Learned estimates of DFT results for possibly hypothetical materials (not first-principles results):

Task: estimate the ML-hybrid DFT (HSE06) result for MgZn2Cr3O8 [R-3m].
Answer: predicted band gap 0.0 eV

Q: What does ML-GW (G0W0 from HSE06) give for Ta7Ni3RuO23 [Pna21]?
A: The predicted band gap is 2.4 eV.

Task: estimate the ML-hybrid DFT (HSE06) result for Sm6TiZn2Ga4Pd2 [P63mc] (remark: 4f levels left out).
Answer: predicted band gap 0.0 eV

Q: What does ML-hybrid DFT (HSE06) give for CaY15O24 [C2]?
A: The predicted band gap is 0.0 eV.

Q: What does ML-hybrid DFT (HSE06) give for CaHf7S12 [C2/m]?
A: The predicted band gap is 0.0 eV.

Task: estimate the ML model of an optimally tuned hybrid with spin-orbit coupling result for Tl2InTaS5 [Pc].
Answer: predicted band gap 1.5 eV

Task: estimate the ML-hybrid DFT (HSE06) result for Na2GdScO4 [C2/m].
Answer: predicted band gap 5.5 eV

Task: estimate the ML-hybrid DFT (HSE06) result for Zr3O3N2 [C2/c].
Answer: predicted band gap 3.9 eV

Task: estimate the ML model of an optimally tuned hybrid with spin-orbit coupling result for BaCa3Zr4O12 [P2/m].
Answer: predicted band gap 5.7 eV

Task: estimate the ML-hybrid DFT (HSE06) result for C10H24N2NiO6 [C2].
Answer: predicted band gap 5.4 eV

Task: estimate the ML-hybrid DFT (HSE06) result for Ni6PbO8 [Fdd2].
Answer: predicted band gap 1.9 eV

Task: estimate the ML-hybrid DFT (HSE06) result for Sc2Hf3Ir3Cu2Sn2Bi3 [P3m1].
Answer: predicted band gap 0.5 eV

Task: estimate the ML-hybrid DFT (HSE06) result for potassium hexabromoniobate(IV) [P21/c].
Answer: predicted band gap 1.3 eV

Task: estimate the ML-hybrid DFT (HSE06) result for Lu2In2S [R-3m].
Answer: predicted band gap 0.0 eV

Task: estimate the ML-hybrid DFT (HSE06) result for Na4Bi2O5 [P-1].
Answer: predicted band gap 3.4 eV

Task: estimate the ML-hybrid DFT (HSE06) result for CsMgOS [R-3m].
Answer: predicted band gap 3.0 eV

Task: estimate the ML-hybrid DFT (HSE06) result for Au2Ga2SeTe3 [C2].
Answer: predicted band gap 1.0 eV

Task: estimate the ML-DD-r²SCANH with spin-orbit coupling result for RbNbO2 [P63/mmc].
Answer: predicted band gap 1.9 eV

Q: What does ML-hybrid DFT (HSE06) give for AgBi5Pa4O18 [Pmc21]?
A: The predicted band gap is 3.4 eV.

Task: estimate the ML-hybrid DFT (HSE06) result for Li4HgSrSn2S8 [P1].
Answer: predicted band gap 3.2 eV

Q: What does ML-hybrid DFT (HSE06) give for Bi2Ge2Se5 [P-3m1]?
A: The predicted band gap is 0.8 eV.

Q: What does ML-hybrid DFT (HSE06) give for Mn2Pd2Au5 [Cc]?
A: The predicted band gap is 0.0 eV.

Q: What does ML-hybrid DFT (HSE06) give for CdAlRhS4 [Imma]?
A: The predicted band gap is 2.2 eV.

Q: What does ML-hybrid DFT (HSE06) give for Fr12GeBi2Te4S7 [P-1]?
A: The predicted band gap is 2.2 eV.